Estimates, from a fitted model

Columns: ML-estimated energy gap [electron volts]; ML-estimated Debye temperature [kelvin]; ML-estimated dielectric constant; ML-estimated bulk modulus [GPa]; ML-estimated volume per atom [Å³ per atom]
In0.98Al0.02As | 0.44 244 15.0 59 27.8
BaPNSe2 (Pm-3m) | 2.53 203 11.5 32.5 24.8
Ca2Co0.7Ni0.3OsO6 (P21/c) | 0.39 418 17.6 161 11.31
W2AsO8 | 3.31 320 19.3 53 13.73
CsH3S2O6 | 6.60 215 5.3 13.9 14.54
Cs2Te0.95Se0.05Br6 | 2.17 122 8.4 13.9 35.9
NdGd0.94La0.06W2O9 | 4.16 346 15.5 126 13.58
Sn0.15Si0.85O2 | 6.28 541 5.7 60 12.95
SrCuS0.05Se0.95F | 2.78 287 11.8 69 18.23
Sb4Se3Cl6 | 2.25 162 35.5 20.5 27.7
Rb4Sn2.7In0.3EuI12 | 1.48 112 14.2 13.3 45.1
RbGeSc3O7 | 5.20 508 12.6 121 13.43
CoFeCr2O6 | 1.45 550 15.5 176 10.10
Si0.05B0.95 | 1.98 1189 11.8 191 7.82
Li0.89Ag0.11AlSe2 | 3.45 260 7.9 40.0 22.7
Cu2O0.99N0.01 | 2.23 178 7.4 113 12.92
CsSrAlS3 | 4.21 213 8.4 26.4 29.0
Cu6Ge0.95Sn0.05WS8 | 1.69 280 8.4 66 19.06
Ba0.5Sr1.5FeAg1.86Te2O2 | 1.09 202 17.8 55 21.0
Cu4Ti0.95Hf0.05Se4 | 1.18 258 10.8 60 19.71
Ge4Se5 | 1.51 193 15.1 24.5 25.2
ZnIn2SSe3 (P1) | 2.07 216 10.1 38.5 26.0
SrHf(SbO4)2 | 3.74 362 13.6 88 14.34
KGeS5Sb (Pbam) | 2.20 214 14.5 19.2 26.1